# Learned estimates of DFT results for possibly hypothetical materials

When the (0001) surface of ZnI [R-3m] is calculated with ML-r²SCAN+rVV10, the valence band maximum below the vacuum level is 5.7 eV.

When GaAlAsP [I212121, No. 24] is calculated with ML-LAK, the formation energy is -0.6 eV/atom.

We ran ML-DFT-r2SCAN on the Lu3Si5/Ga2AsSb (110) contact and found that its interfacial energy per unit area (γ_int) is 0.1 J/m^2.

When the (010) surface of AlNbMoO6 [P21/c] is calculated with ML-r²SCAN+rVV10, the valence band maximum below the vacuum level is 5.8 eV.

When a (1 3 0)-oriented Nd2Hf3Fe9 surface [Cmcm, No. 63] is calculated with ML-DFT-PBEsol, the work function φ is 3.5 eV.

When a (0 1 0)-oriented Hf5C4N surface [Immm, No. 71] is calculated with ML-DFT-r2SCAN, the specific surface energy is 1.8 J/m^2.

We ran ML-DFT-r2SCAN on non-crystalline Co–Fe–B (48 at.% Co, 43 at.% Fe and 9 at.% B) (remark: a learned potential made the glass; the modulus is about 15% above a fully relaxed glass's) and found that its elastic modulus is 160 GPa.

We ran ML-r²SCAN+rVV10 on the graphite/1L-GaTe contact and found that its unrelaxed interfacial cleavage energy is 0.3 J/m^2.